Estimated by a model fitted to DFT

Q: What does ML-predicted r2SCAN give for Cl substituting Si and migrating via a Si vacancy in the +2 charge state in 3C-SiC?
A: The activation energy for migration is 5.99 eV.

Q: What does ML-predicted HSE06 give for mobile interstitial Br [-1] in rutile SnO2?
A: The migration barrier is 0.33 eV.

Q: What does estimated r2SCAN give for Ni migration by the interstitial mechanism in ZrO2 in P42/nmc (tetragonal, charge +2)?
A: The diffusion barrier is 2.31 eV.

Task: estimate the ML-estimated r2SCAN result for interstitial aluminum diffusion in Ga2O3 in C2/m (β-phase, charge +1).
Answer: diffusion barrier 1.38 eV

Q: What does estimated HSE06 give for Cu in interstitial configuration in the 0 charge state in monoclinic HfO2?
A: The diffusion barrier is 2 eV.

Task: estimate the estimated r2SCAN result for Fe substituting Ti and migrating via a Ti vacancy in Ti in P63/mmc (hcp).
Answer: migration enthalpy 0.76 eV

Task: estimate the surrogate HSE06 result for interstitial La atoms carrying total charge +3 in CdTe (zinc-blende).
Answer: migration barrier 1.11 eV

Q: What does ML-r2SCAN give for the +1 state of vacancy-mediated Br_F (V_F partner) in orthorhombic YF3?
A: The long-range migration barrier is 1.35 eV.

Q: What does ML-predicted r2SCAN give for Ca hopping via vacancies in BAs in F-43m (zinc-blende, on B's site, paired with a vacancy of B, charge +2)?
A: The migration barrier is 3.53 eV.

Task: estimate the ML-r2SCAN result for diffusing He interstitials in fluorite-type CoSi2.
Answer: activation energy for migration 0.33 eV

Q: What does surrogate r2SCAN give for Hf migration by the vacancy mechanism in GaSb in F-43m (zinc-blende, on Ga's site, paired with a vacancy of Ga, charge +2)?
A: The migration energy is 1.84 eV.

Task: estimate the ML-r2SCAN result for N on interstitial sites in the +3 charge state in Y2O3 in Ia-3 (bixbyite).
Answer: migration barrier 0.99 eV